Rough figures, taken from calculations and perturbed at random.

The approximate r2SCAN (Ansatz, on a learned potential's structure, mesh ang: 32) value of the segregation energy per defect for a Σ = 13 (320) CSL boundary in molybdenum (second configuration) containing an impurity atom of carbon in interstice 1 is about -2.13 eV.
When the carbon dopant replacing germanium at site 3 of atomic plane 2 (coordinated by 2 Ge and 2 Si) at the interface between Si₀.₅Ge₀.₅ and amorphous Ti₀.₆₂(Si,Ge)0.38, sample 1 is treated with approximate HSE06 + spin-orbit coupling, the segregation energy from the bulk is about -0.12 eV.
Here the upper bound on the migration barrier (in all three dimensions) for Niᵢ migration in zircon-type hafnium silicate (neutral) is given by approximate r2SCAN as about 2.33 eV.
For substitutional magnesium on the silicon site paired with substitutional tin on the silicon site in α-quartz silica (remark: the host may rearrange around Mg_Si–Sn_Si(+2); the host may rearrange around Mg_Si–Sn_Si(0)), approximate PBE0 gives the transition level above valence band (+2/0) as 0.4 eV.
Approximate r2SCAN (VASP, relaxed) | sample 22 of the a-Ti₀.₅₀(Si,Ge)0.50/Si₀.₅Ge₀.₅ contact stack with Se in place of Ge in the film (site 1, coordination shell of 4 Ti, 2 Ge and 1 Si) | shift of the electron barrier | 0.00 eV
Note that the approximate r2SCAN+rVV10 unrelaxed work of separation for the HfSiS–ML GaS interface is about 0.2 J/m².
The predicted metastable transition level below conduction band (-1/-2) for substitutional lanthanum on the zirconium site paired with substitutional strontium on the zirconium site in monoclinic zirconia (P2₁/c) (remark: the host may rearrange around La_Zr–Sr_Zr(-1)), using approximate HSE06, is 2.9 eV.
We report the approximate r2SCAN segregation energy (from the interior of Si0.5Ge0.5) for an interfacial Sb_Ge or Sb_Si defect in the Si₀.₅Ge₀.₅/Si(111) heterostructure (0.65×10¹⁴ cm⁻²) (remark: the alloy is an ordered stand-in) as -0.11 eV.
[approximate HSE06] The segregation energy (from the interior of Si0.25Ge0.75) for the Ge/Si₀.₂₅Ge₀.₇₅(001) heterojunction with an interfacial Ge or Si atom replaced by In (1.59×10¹⁴ cm⁻²) (remark: the alloy is an ordered stand-in) is about -0.1 eV.
Modelling substitutional tin on the silicon site paired with a missing oxygen atom in α-quartz silica with approximate HSE06, one finds that the binding energy (positive if they attract) (Sn_Si(-1) + v_O(0) → Sn_Si–v_O(-1)) is about 1.92 eV.
The value we adopt for the approximate dielectric-dependent hybrid + spin-orbit coupling electron barrier from the first layer into the second of the β-Al₀.₅In₀.₂₅Ga₁.₂₅O₃–β-Ga₂O₃ heterointerface, coherently strained to (010)-oriented β-Al₀.₇₅Ga₁.₂₅O₃ is about -0.27 eV.
With exchange and correlation described by approximate r2SCAN, the binding energy (positive if they attract) (Ge_La(+1) + Zr_La(+1) → Ge_La–Zr_La(+2)) for Ge on La's site next to Zr on La's site in hexagonal La2O3 (P-3m1) is 0.23 eV.
Within approximate r2SCAN, the free energy of segregation to grain boundaries for a solid solution of ruthenium in rhodium at a temperature of 550 K comes to -0.2 eV.
Property: segregation energy per defect; system: the Mo Σ27(552) GB with S segregated to interstitial position 1; approximate HSE06 (Ansatz, on a learned potential's structure, coarse mesh) value: about -3.38 eV.
